| Crystal | Method | Remark | Separation work [J/m2] |
|---|---|---|---|
| film of Sc(0001) on MoB(112) | ML-r²SCAN+rVV10 | this method failed a lab check | 4.16 |
| film of Pb(111) on MgTiO3(10−14) | ML-r²SCAN+rVV10 | this method failed a lab check | 0.43 |
| film of Pb(111) on diamond-type C(110) | ML-r²SCAN+rVV10 | this method failed a lab check | 1.95 |
| film of W(110) on WSi2(001) | ML-r²SCAN+rVV10 | this method failed a lab check | 4.87 |
| film of CuPd(110) on YB-ended YB2(11−21) | ML-r²SCAN+rVV10 | this method failed a lab check | 3.45 |
| film of CuPd(110) on ε-TaN-type TaN(11−20) | ML-r²SCAN+rVV10 | this method failed a lab check | 2.30 |
| film of Sb(0001) on NiSi2(110) | ML-r²SCAN+rVV10 | this method failed a lab check | 0.74 |
| film of RuAl(110) on MoB2(01−12) | ML-r²SCAN+rVV10 | this method failed a lab check | 3.84 |
| Zn(0001) on KBr(001) (rock salt structure) | ML-r²SCAN+rVV10 | this method failed a lab check | 0.31 |
| film of NiAl(110) on NaTaO3(001) | ML-r²SCAN+rVV10 | this method failed a lab check | 1.01 |
| film of Na(110) on corundum-type Al2O3(01−12) | ML-r²SCAN+rVV10 | this method failed a lab check | 0.76 |
| Rh(001) on NaTaO3(010) (orthorhombic perovskite structure) | ML-r²SCAN+rVV10 | this method failed a lab check | 0.85 |
| film of Ir(111) on LiNbO3(11−20) | ML-r²SCAN+rVV10 | this method failed a lab check | 1.36 |
| Pd(111) on Sr-ended SrHfO3(101) (orthorhombic perovskite structure) | ML-r²SCAN+rVV10 | this method failed a lab check | 1.17 |
| Fe(110) on Al-ended LiAlO2(101) (γ-LiAlO2 structure) | ML-r²SCAN+rVV10 | this method failed a lab check | 1.90 |
| film of Cd(0001) on Mo-ended Mo3Si(001) | ML-r²SCAN+rVV10 | this method failed a lab check | 2.20 |
| film of CoAl(110) on C-ended MoC(0001) | ML-r²SCAN+rVV10 | this method failed a lab check | 5.73 |
| film of Ni(001) on KMgF3(110) | ML-r²SCAN+rVV10 | this method failed a lab check | 0.73 |
| film of Al3Sc(111) on LiAlO2(100) | ML-r²SCAN+rVV10 | this method failed a lab check | 0.53 |
| Rh(001) on N-ended Ta2N(11−21) (ε-Fe2N structure) | ML-r²SCAN+rVV10 | this method failed a lab check | 3.79 |
| film of Pt(111) on LiCl(001) | ML-r²SCAN+rVV10 | this method failed a lab check | 0.51 |
| film of Ir(111) on Nb2C(01−11) | ML-r²SCAN+rVV10 | this method failed a lab check | 4.82 |
| film of Sn(100) on ZnF2(110) | ML-r²SCAN+rVV10 | this method failed a lab check | 0.47 |
| film of Al(001) on TaC(001) | ML-r²SCAN+rVV10 | this method failed a lab check | 1.78 |
| film of Rh(111) on Pd2Si(10−11) | ML-r²SCAN+rVV10 | this method failed a lab check | 3.50 |
| film of Ni(001) on SnO(001) | ML-r²SCAN+rVV10 | this method failed a lab check | 1.93 |
| film of Al(001) on SrF2(111) | ML-r²SCAN+rVV10 | this method failed a lab check | 0.38 |
| film of Al(001) on MgGa2O4(001) | ML-r²SCAN+rVV10 | this method failed a lab check | 0.89 |
| film of NiAl(110) on YPO4(100) | ML-r²SCAN+rVV10 | this method failed a lab check | 0.72 |
| Pt3Sn(111) on ZrO2(001) (baddeleyite structure) | ML-r²SCAN+rVV10 | this method failed a lab check | 1.12 |
| film of CuAu(101) on B-ended W2B(001) | ML-r²SCAN+rVV10 | this method failed a lab check | 2.93 |
| film of Be(0001) on TaC(001) | ML-r²SCAN+rVV10 | this method failed a lab check | 2.14 |